Estimated by a model fitted to DFT

| Compound | Symmetry | Case | Functional | Remark | Result |
|---|---|---|---|---|---|
| 4H-SiC | P63mc | Si monovacancy in the first coordination shell of Si substituting for C | ML-predicted HSE06 | shallow levels aren't counted | E(+2/+1) − E_VBM 0.34 eV |
| α-quartz SiO2 | - | Al_Si-Ga_O pair | ML-estimated HSE06 | shallow levels aren't counted | ε(+4/+3) referenced to the valence band edge 0.86 eV |
| w-AlN | - | vacancy left by a missing Al atom and the Fe_i defect side by side | surrogate HSE06 | shallow levels aren't counted | E(-1/-2) − E_VBM 3.19 eV |